Surrogate-model predictions

Ge, diffusing K interstitials with charge +1, diamond-cubic | ML-estimated r2SCAN | migration barrier 1.29 eV
wurtzite GaN, Hf substituting for Ga beside Cd on the Ga site | surrogate HSE06 | binding energy for all-neutral constituents 3.29 eV
2H-WSe2 [P63/mmc], substitutional Na on the W site adjacent to Si substituting for Se | ML-estimated HSE06 | binding energy (positive if they attract) (Na_W(-2) + Si_Se(-1) → Na_W–Si_Se(-3)) 0.16 eV
β-Ga2O3, Si on Ga's site next to W on Ga's site | ML-HSE06 | binding energy for all-neutral constituents -0.04 eV
monoclinic HfO2, Ba on Hf's site next to interstitial Ni | surrogate HSE06 | reaction energy gain for Ba_Hf(0) + Ni_i(+3) → Ba_Hf–Ni_i(+3) 0.35 eV
zinc-blende GaSb, C at a Sb site beside an As atom occupying a Sb site | ML-predicted HSE06 | binding energy for As_Sb(0) + C_Sb(-1) → As_Sb–C_Sb(-1) -0.11 eV
Si-I, Ag occupying one Si site next to one Sb atom in place of a host Si atom | surrogate HSE06 (remark: shallow levels aren't counted) | distance of the 0/-1 level below the conduction band 0.35 eV
zircon-type ZrSiO4, complex of Sr in place of one Zr atom and a H_i interstitial | ML-estimated HSE06 | binding energy (positive if they attract) (Sr_Zr(-2) + H_i(-1) → Sr_Zr–H_i(-3)) -0.43 eV